Machine-learning estimates, not calculations

| compound | space group | system | functional | binding energy (positive if they attract) (between neutral defects) [eV] |
|---|---|---|---|---|
| beta-Ga2O3 | C2/m | first-neighbour pair formed by a single Fe interstitial and the Fe_i defect | ML-estimated HSE06 | 0.27 |